Values estimated by a neural network for known or invented materials (not first-principles results):

Formula; Symmetry; System; Functional; Remark; Result
cubic BAs(111)A/trigonal HfSe2(0001) heterostructure; -; -; ML-r²SCAN+rVV10 with HSE06 band edges; -; conduction offset (film less substrate) 1.3 eV
Li4Si3Te8; R-3; -; ML-r²SCAN+rVV10; -; elastic constant (C13) 13 GPa
Cd4Al7LaS16; R-3c; -; ML-r²SCAN; -; hole mass (along c) 2.7 m_e
YPr3B24; Cmmm; -; ML-r²SCAN; -; states at Fermi level 0.12 per eV per atom
Zn2AuY3; P4/mmm; -; ML-r²SCAN; -; reflectance (650 nm) 51 %
YLiAs2O7; C2; T = 300 K; ML-r²SCAN; -; frequency below which heat is carried (90%) 210 cm-1
AcDyW2O8F2; Cc; -; ML-r²SCAN; -; widest phonon gap 215 cm-1
Co6Ga24In3HfCa3; P4/mmm; -; ML-r²SCAN; -; daylight through a 10 nm film 14 %
MnCo3Al2; Pna21; -; ML-r²SCAN; -; highest plasma frequency 3.3 eV
Al16Ir7Ca6; Fm-3m; -; ML-r²SCAN; -; interband ε2 (2 eV) 11
BaMo6Te6; P-6; -; ML-r²SCAN+rVV10; -; interband ε2 (0.75 eV) 0.6
RaCa2U3Cu2MoO12; P1; -; ML-r²SCAN+U; -; magnetisation 0.10 T
Y8Rh3Pt2; Cmmm; -; ML-r²SCAN; -; interband ε2 (2 eV) 13
HgCuS2; I-42d; -; ML-r²SCAN; -; Debye temperature of the mean phonon frequency 327 K
SnCuLi2; Fm-3m; -; ML-r²SCAN; -; interband ε2 (3 eV) 12
Au4Mg2Ca3; C2/m; -; ML-r²SCAN; -; bulk over shear modulus 3.0
Zn2NiSr3; Pnma; -; ML-r²SCAN+rVV10; -; formation energy with spin-orbit coupling -0.2 eV/atom
TiCdN2; I-42d; -; ML-r²SCAN+rVV10; -; Young's modulus 137 GPa
non-crystalline SiO2–GeO2 (85 mol% SiO2, 15 mol% GeO2); -; -; ML-r²SCAN with HSE06's shift; "a learned potential made the glass; this method failed a lab check"; refractive index at 633 nm 1.48
La3CSe; Fmm2; -; ML-r²SCAN+rVV10; -; resistivity times mean free path along worst axis 60 ×10⁻¹⁶ Ω m²
Cr2Na2O7; C2/m; -; ML-r²SCAN + spin-orbit coupling; -; valence spin splitting coefficient α 0.000 eV Å
Au12Ru8Rb15Cs5; R-3m; -; ML-r²SCAN; -; distance to the next valence band 0.00 eV
Li4MgU2AgF18; I4/mmm; -; ML-r²SCAN+U shifted to the HSE06 gap; -; refractive index at long wavelengths 1.6
Fe2O3(210) slab; F-43m; from the bulk band edges; ML-r²SCAN; -; electron affinity 4.5 eV